Estimates for ideal, clean interfaces

| formula | method | remark | work of separation [J/m²] |
|---|---|---|---|
| NbPd3 (001) [I4/mmm]/SrZnF4 (001) [I41/a] | surrogate r2SCAN+rVV10 | this method failed a lab check: work of separation | 1.82 |
| CaMg2Sb2 (0001) [P-3m1]/BaSiO3 (001) [P212121] | surrogate r2SCAN+rVV10 | - | 0.83 |
| Hf (0001) [P63/mmc]/ZnF2 (100) [P42/mnm] | surrogate r2SCAN+rVV10 | this method failed a lab check: work of separation | 3.16 |
| Ti-terminated Ti2SC (0001) covered by Au (001) | surrogate r2SCAN+rVV10 | this method has passed no lab check, and failed one on pairs that react | 4.39 |
| YH2 (110) [Fm-3m]/TaN (100) [Fm-3m] | surrogate r2SCAN+rVV10 | - | 1.91 |
| Al(001) on TiO2(101) (anatase structure) | surrogate r2SCAN+rVV10 | this method failed a lab check: a work of adhesion's change between two substrates | 1.01 |
| BeAl2O4 (101) covered by Mg (0001) | surrogate r2SCAN+rVV10 | this method failed a lab check: a work of adhesion's change between two substrates | 1.25 |
| Pt6Si5 (001) [P21/m]/Sc3InN (110) [Pm-3m] | surrogate r2SCAN+rVV10 | - | 3.38 |